ML estimates for known or invented materials

Calculations on Ga2Ca12Sr9Si4 (P2) with ML-DFT-r2SCAN yield a resistivity times mean free path along best axis of 82 ×10⁻¹⁶ Ω m².
Calculations on KSr(N3)3 (C2/c) with ML-DFT-r2SCAN yield an electronic polarisability of 14.5 Å³ per formula unit.